Estimates, from a fitted model

Columns: ML-estimated melting temperature [K]; ML-estimated volume per atom [Å³]; ML-estimated Debye temperature [kelvins]; ML-estimated hardness [GPa]
MnIr8 2414 14.05 390 3.3
Sc2Ge 2224 20.4 420 5.7
LaK3Br6 (Fm-3m, cubic) 922 37.9 140 0.40
EuCu (Pm-3m, cubic) 891 26.5 170 0.9
ReKTe4 937 33.6 130 1.1
YbCd6Ga3Sn3 641 23.1 190 2.3
Ca2FeF7 1201 13.52 420 2.9
La2Eu2SiO7 2066 14.92 380 7.4
Lu6Si8Co4O29 1826 11.37 510 11
Fe5Sn3 1264 15.78 300 3.6
NbRh1.5Ni0.5 1812 14.46 400 7.8
Tl2Ge(SeS3)2 654 26.0 160 0.9
MnGa2SeO3 1618 15.41 350 5.2
CsTcO4 816 20.6 170 1.3
RbCoF4 966 15.02 310 2.5
AgAsH2O3 542 12.25 220 1.7